Estimates from a network trained on simulations for possibly hypothetical materials (not calculations).

When Ge<sub>47</sub>Se<sub>44</sub>Si<sub>9</sub> glass is calculated with ML-r2SCAN with HSE06's shift (remark: a learned potential made the glass; this method failed a lab check), the estimated Tauc band gap is 0.79 eV.

We ran ML-HSE06+SOC on an In<sub>0.3125</sub>Ga<sub>0.6875</sub>As/In<sub>0.375</sub>Al<sub>0.3125</sub>Ga<sub>0.3125</sub>As heterostructure, coherently strained to (001)-oriented In<sub>0.375</sub>Al<sub>0.625</sub>As (remark: this method failed a lab check) and found that its ΔE<sub>c</sub> (In<sub>0.375</sub>Al<sub>0.3125</sub>Ga<sub>0.3125</sub>As relative to In<sub>0.3125</sub>Ga<sub>0.6875</sub>As) is 0.30 eV.

When Se<sub>60</sub>Ga<sub>27</sub>Sb<sub>13</sub> glass is calculated with ML-r2SCAN+D3 (remark: a learned potential made the glass), the per-atom formation energy is -0.47 eV/atom.

We ran ML-r²SCAN on ScIn(BO<sub>3</sub>)<sub>2</sub> (R-3) (remark: without LO-TO splitting) and found that its ω<sub>max</sub>(Γ) is 1227 cm-1.

When Ge8H9F2Na3O4 (P21) is calculated with ML-r2SCAN+rVV10, the CBM effective mass is 0.96 m_0.

We ran ML-HSE on Hf<sub>6</sub>Sn<sub>2</sub>O (P4/mnc) and found that its estimated band gap is 0.00 eV.

When Si<sub>0.23</sub>C<sub>0.62</sub>N<sub>0.15</sub> glass (density 2.391 g/cm³) is calculated with ML-r2SCAN+rVV10 (remark: a learned potential made the glass), the modulus of elasticity in tension is 205 GPa.

We ran an ML model of a dielectric-dependent hybrid+SOC on a Ba<sub>0.5</sub>Ca<sub>0.5</sub>Zr<sub>0.75</sub>Sn<sub>0.25</sub>O<sub>3</sub>/Ba<sub>0.5</sub>Pb<sub>0.5</sub>SnO<sub>3</sub> heterostructure, coherently strained to (001)-oriented PbHf<sub>0.25</sub>Ti<sub>0.75</sub>O<sub>3</sub> (remark: this method failed a lab check) and found that its ΔE<sub>v</sub> (Ba<sub>0.5</sub>Ca<sub>0.5</sub>Zr<sub>0.75</sub>Sn<sub>0.25</sub>O<sub>3</sub> relative to Ba<sub>0.5</sub>Pb<sub>0.5</sub>SnO<sub>3</sub>) is -0.56 eV.

We ran ML-r²SCAN on SrCaPd<sub>8</sub>B<sub>2</sub> (P1) and found that its plasma energy ħω_p is 3.29 eV.

When the YPaC<sub>2</sub> (01-18) surface (R-3m) is calculated with ML-RPBE, the E<sub>ad</sub> of C using RPBE is 1.74 eV.

We ran ML-r2SCAN+rVV10 with HSE06 band edges on the SrO-ended strontium titanate (001)/tungsten(110) interface and found that its electron injection barrier is 0.05 eV.

We ran ML-HSE on Sr<sub>4</sub>MgB<sub>6</sub>TeO<sub>17</sub> (P1) and found that its ε<sub>s</sub> is 9.1.

We ran ML-r2SCAN with HSE06 band edges on the point defect V<sub>O</sub> in Sr(NO<sub>3</sub>)<sub>2</sub> (Pa-3) (remark: further charges may be stable) and found that its (+/0) charge transition level above the VBM is 1.39 eV.

When SnGeS<sub>3</sub> (Pnma) is calculated with ML-r²SCAN, the Tr(κ<sub>L</sub>)/3 of the isotopically pure material at 300 K (BTE, r2SCAN functional) is 1.77 W m-1 K-1.

We ran ML-r²SCAN on TaMnNbV<sub>2</sub>O<sub>11</sub> (P2<sub>1</sub>2<sub>1</sub>2) and found that its formation energy from the elements is -2.70 eV/atom.

We ran ML-r2SCAN+rVV10 on the nickel germanide (111)/titanium aluminide (101) interface (remark: this method failed a lab check) and found that its work of separation W<sub>sep</sub> is 3.14 J/m².